Properties predicted by machine learning for real and hypothetical materials (not first-principles results):

[ML-r2SCAN] largely disordered Pb3Ru on amorphous Al2O3 with 4.5 O/nm² between them (remark: a learned potential made the glass): unrelaxed interfacial separation energy per unit area = 1.74 J m-2
[ML-r2SCAN] Nb₃Pd/a-ZrO₂ (remark: a learned potential made the glass): unrelaxed interfacial separation energy per unit area = 2.93 J m-2
[ML-r2SCAN] HfZr/a-HfSiO₄ (remark: a learned potential made the glass): unrelaxed interfacial separation energy per unit area = 2.95 J m-2
[ML-r2SCAN] W₃Nb/a-SiO₂ (remark: a learned potential made the glass): unrelaxed interfacial separation energy per unit area = 2.12 J m-2
[ML-r2SCAN] Re₃Ti/a-Al₂O₃ (remark: a learned potential made the glass): unrelaxed interfacial separation energy per unit area = 2.92 J m-2
[ML-r2SCAN] V₃Ir/a-SiO₂ (remark: a learned potential made the glass): unrelaxed interfacial separation energy per unit area = 1.99 J m-2
[ML-r2SCAN] La on amorphous Al2O3 (remark: a learned potential made the glass): unrelaxed interfacial separation energy per unit area = 3.19 J m-2
[ML-r2SCAN] Nb₃Si/a-Al₂O₃ (remark: a learned potential made the glass): unrelaxed interfacial separation energy per unit area = 1.90 J m-2